ordered CdTe0.5S0.5 (Pnma)
functional: ML-r²SCAN
vibrational free energy F_vib at T = 1000 K: -500 meV atom⁻¹

K2ZnS2O6 (R-3m)
functional: ML-r²SCAN
vibrational free energy F_vib at T = 1000 K: -248 meV atom⁻¹

Co3Ta (Pmmm)
functional: ML-r²SCAN
vibrational free energy F_vib at T = 1000 K: -350 meV atom⁻¹

ScLa3Cs4S8 (R-3m)
functional: ML-r2SCAN+rVV10
vibrational free energy F_vib at T = 1000 K: -443 meV atom⁻¹

Hf3La4O12 (P1)
functional: ML-r²SCAN
vibrational free energy F_vib at T = 1000 K: -266 meV atom⁻¹

NbMgO (P4/nmm)
functional: ML-r²SCAN
vibrational free energy F_vib at T = 1000 K: -245 meV atom⁻¹

Sm2CaO4 (Pnma)
functional: ML-r²SCAN
vibrational free energy F_vib at T = 1000 K: -283 meV atom⁻¹

Cu8V4HfLi2F8 (P2_1)
functional: ML-r2SCAN+U
vibrational free energy F_vib at T = 1000 K: -320 meV atom⁻¹

Zn3Mo2O9 (P21/m)
functional: ML-r²SCAN
vibrational free energy F_vib at T = 1000 K: -252 meV atom⁻¹

AuMg2N (Cmcm)
functional: ML-r²SCAN
vibrational free energy F_vib at T = 1000 K: -310 meV atom⁻¹

NaGe2N3 (Cmc2_1)
functional: ML-r²SCAN
vibrational free energy F_vib at T = 1000 K: -176 meV atom⁻¹

GaBiO3 (Pnma)
functional: ML-r²SCAN
vibrational free energy F_vib at T = 1000 K: -275 meV atom⁻¹